Surrogate-model predictions for real and hypothetical materials (not calculations):

ML-r2SCAN+rVV10 with HSE06 band edges gives Pb(001) in contact with C(110) (diamond type) an electron barrier of 4.09 eV.

ML-r2SCAN, quasi-harmonic to first order gives cubic MgWPt6 (space group Fm-3m) a mean linear thermal expansion at 300 K by r2SCAN of 9.0 10⁻⁶/K.

ML-r²SCAN gives tetragonal Li8SrPb3Ge4S16 (space group I-4m2) a bulk modulus of 41.9 GPa.

ML-r2SCAN+rVV10 gives P63/mmc MoTe2(0001) on a Fd-3m C(110) substrate (remark: this method failed a lab check) a work of separation of 0.52 J/m².

ML-r2SCAN+rVV10 predicts that monoclinic PoSeO (space group P21/m) has a mean electron mass of 0.240 electron masses.

ML-r2SCAN+rVV10 with HSE06 band edges predicts that P-3m1 Ba3MgNb2O9(11-20) deposited on Pm-3m BaSnO3(110) has a valence offset (film less substrate) of 0.15 eV.

ML-HSE gives trigonal Cs8KYZr3Sb8 (space group P3m1) a predicted band gap of 1.03 eV.

ML-r2SCAN with HSE06 band edges gives Ti2Ga on 6H-SiC(000-1) (remark: this method failed a lab check) an electron barrier of 0.66 eV.

ML-r²SCAN predicts that a V_Si⁰ center in orthorhombic SiO2 (space group Immm) (Si-rich) has a defect formation energy of 15.26 eV.

ML-r2SCAN with HSE06 band edges gives the AlGaN2(000-1)/HfRh3 interface (remark: this method failed a lab check) an electron barrier of 2.02 eV.

ML-HSE predicts that the (001) surface of RbHSO4 (space group P21/c) (from the bulk band edges) has an ionization potential of 8.01 eV.

ML-r²SCAN gives monoclinic Ba2Zn3Al (space group Cm) a predicted band gap of 0.00 eV.

ML-r²SCAN predicts that In solute in Au at 400 K has a free energy of segregation to grain boundaries of -0.28 eV.

ML-HSE predicts that the (110) surface of BaZrV2S8 (space group P-1) (from the bulk band edges) has an ionization potential of 6.66 eV.

ML-r2SCAN+rVV10 predicts that the (110) surface of In4TeSe5 (space group Imma) has a surface energy of 0.36 J/m².

ML-r²SCAN predicts that the Ge–Ti antisite pair in orthorhombic Ti4FeNiGe2 (space group Pmmm) (charge: 0) has an energy to exchange two nearby atoms of 1.65 eV.

ML-r²SCAN predicts that MoTa metallic glass (atomic ratio Mo:Ta = 73:27) (remark: a learned potential made the glass; the modulus is about 15% above a fully relaxed glass's) has a Young's modulus of 161 GPa.

ML-HSE predicts that Nd3NiTlS7 (space group P63) has an electronic permittivity of 6.96.

ML-HSE gives Cu2GeO3 (space group Fdd2) a predicted band gap of 1.47 eV.

ML-HSE06 with spin–orbit coupling predicts that the AlAs/In0.3125Al0.5Ga0.1875As interface on GaAs0.75Sb0.25(001) (remark: this method failed a lab check) has an electron barrier from the first layer into the second of 0.00 eV.

ML-HSE gives the (10-10) hexagonal La3AgPuS7 surface (space group P63) (from the bulk band edges) an ionization potential of 5.60 eV.

an ML model of the study of adsorption in HSE06+D4 (starting from r2SCAN's structures) predicts that the (31-1) monoclinic LuMgGaO4 surface (space group C2/m) has an adsorption energy of F by HSE06+D4 of 0.72 eV.

ML-r2SCAN+rVV10 with HSE06 band edges gives Fm-3m SrCl2(111) deposited on P-6m2 InSe(0001) a valence offset (film less substrate) of -2.35 eV.

ML-r2SCAN+rVV10 gives CuAu(101) in contact with wolframite-structured ZnWO4(010) (remark: this method failed a lab check) a work of separation of 0.71 J/m².

ML-r2SCANh predicts that Na2CaSiO4 (space group Pmna) has a static permittivity of 7.0.

ML-r2SCAN+rVV10 with HSE06 band edges predicts that a Zn_Bi center in rhombohedral Bi2NiTe4 (space group R-3m) (defect formation energy minimized over growth conditions) (remark: further charges may be stable) has a formation energy with Fermi level in mid gap of 0.56 eV.

ML-r2SCAN with HSE06's shift gives amorphous As21Si20Ge4Se55 (remark: a learned potential made the glass; this method failed a lab check) a predicted Tauc gap of 1.88 eV.

ML-r2SCAN+rVV10 gives Y5In2Te2 (space group Cmce) an energy of formation of -1.04 eV per atom.

ML-HSE gives monoclinic PTeSe3 (space group P21/m) a predicted band gap of 0.00 eV.

ML-r2SCAN with HSE06 band edges predicts that Nb3Ir on AlGaN2(000-1) (remark: this method failed a lab check) has an electron barrier of 1.80 eV.

ML-r2SCAN+rVV10 gives the (10-10) surface of CaSbSiSeI (space group P321) an ionization potential of 5.08 eV.

ML-r2SCAN+rVV10 predicts that the W(111)/single-layer ZrSe3 contact has a unrelaxed work of separation of 3.95 J/m².